Crystal & Functional & Remark & Electron barrier height [eV] \\
\hline
Fe (110) (Im$\bar{3}$m) on top of Bi$_2$Se$_3$ (0001) (R$\bar{3}$m) & ML-r2SCAN+rVV10 with HSE06 band edges & this method failed a lab check & -0.64 \\
Al (110) (Fm$\bar{3}$m) on top of Ta$_3$N$_5$ (001) (Cmcm) & ML-r2SCAN+rVV10 with HSE06 band edges & this method failed a lab check & 0.08 \\
PdCoO$_2$ (01$\bar{1}$2) (R$\bar{3}$m) on top of SiC (110) (F$\bar{4}$3m) & ML-r2SCAN+rVV10 with HSE06 band edges & this method failed a lab check & 0.67 \\
TaTe$_4$ (100) (P4/mcc) on top of BeS (111)A (F$\bar{4}$3m), lattice match 2 & ML-r2SCAN+rVV10 with HSE06 band edges & this method failed a lab check & 2.57 \\
YCu$_5$ (11$\bar{2}$1) (P6/mmm) on top of SiO$_2$ (10$\bar{1}$0) (P3$_2$21) & ML-r2SCAN+rVV10 with HSE06 band edges & this method failed a lab check & 3.34 \\
P6/mmm YCu5(10-10) on R-3m CaGa2As2(10-14) & ML-r2SCAN+rVV10 with HSE06 band edges & this method failed a lab check & 0.75 \\
V$_2$AlC (0001) (P6$_3$/mmc) on top of Lu$_2$O$_3$ (110) (Ia$\bar{3}$) & ML-r2SCAN+rVV10 with HSE06 band edges & this method failed a lab check & 1.32 \\
Fm-3m Cu(110) on Pmc21 AlInN2(100) [wurtzite (11-20)] & ML-r2SCAN+rVV10 with HSE06 band edges & this method failed a lab check & 0.85 \\